* BAs (001)–RhPb2 interface: ML-r2SCAN meta-GGA interfacial energy σ 0.49 J/m^2
* AlN (000-1)–Ba interface: ML-r2SCAN meta-GGA interfacial energy σ 1.53 J/m^2
* SiGe (110)–Ti5Sn3 interface: ML-r2SCAN meta-GGA interfacial energy σ 0.01 J/m^2
* InAs (110)–HfSi2 interface: ML-r2SCAN meta-GGA interfacial energy σ 0.47 J/m^2
* ZnS (110)–PtGe interface: ML-r2SCAN meta-GGA interfacial energy σ 1.19 J/m^2
* InAlAs2 (001)–Ni3Ga interface: ML-r2SCAN meta-GGA interfacial energy σ 0.94 J/m^2
* VSb2 on AlGaN2(10-10): ML-r2SCAN meta-GGA interfacial energy σ 1.66 J/m^2
* GaN (000-1)–SrGe interface: ML-r2SCAN meta-GGA interfacial energy σ 1.18 J/m^2
* H-terminated diamond (110)–Er3Si5 interface: ML-r2SCAN meta-GGA interfacial energy σ 0.35 J/m^2
* ZnTe (001)–Sc3RuC4 interface: ML-r2SCAN meta-GGA interfacial energy σ -0.22 J/m^2
* BeTe (110)–Ni3B interface: ML-r2SCAN meta-GGA interfacial energy σ 1.38 J/m^2
* ZnTe (110)–CaAg interface: ML-r2SCAN meta-GGA interfacial energy σ -1.69 J/m^2
* GaSb (100)–TiAl interface: ML-r2SCAN meta-GGA interfacial energy σ 0.73 J/m^2
* InGaP2 (110)–ScNi2 interface: ML-r2SCAN meta-GGA interfacial energy σ -0.23 J/m^2
* α-Ga2O3 (0001)–CaSi2 interface: ML-r2SCAN meta-GGA interfacial energy σ -3.88 J/m^2
* BAs (001)–Be5Au interface: ML-r2SCAN meta-GGA interfacial energy σ 1.08 J/m^2
* Sc on InAs(110): ML-r2SCAN meta-GGA interfacial energy σ -3.10 J/m^2
* InP (100)–ZrSi interface: ML-r2SCAN meta-GGA interfacial energy σ 0.30 J/m^2
* AlGaN2 (10-10)–MgRh interface: ML-r2SCAN meta-GGA interfacial energy σ 1.49 J/m^2
* Ge (111)–YC2 interface: ML-r2SCAN meta-GGA interfacial energy σ -0.14 J/m^2
* 6H-SiC (0001)–SrGe interface: ML-r2SCAN meta-GGA interfacial energy σ 1.89 J/m^2
* AlN (10-10)–HfGa3 interface: ML-r2SCAN meta-GGA interfacial energy σ 1.95 J/m^2
* Si (111)–ZrCu5 interface, with Ge segregated at the interface: ML-r2SCAN meta-GGA interfacial energy σ 0.34 J/m^2
* AlGaAs2 (001)–Rh2Sn interface: ML-r2SCAN meta-GGA interfacial energy σ 0.60 J/m^2